Neural-network predictions for real and hypothetical materials (not simulated directly).

With ML-r2SCAN, we obtain for the (20-1) surface plane of lanthanum yttrium oxide [C2] an ionization potential of 4.89 eV.

With ML-r²SCAN+rVV10, we obtain for Bi(01-12) on a Cu2HgSiTe4(001) substrate (remark: this method failed a lab check) a work of separation of 0.47 J/m².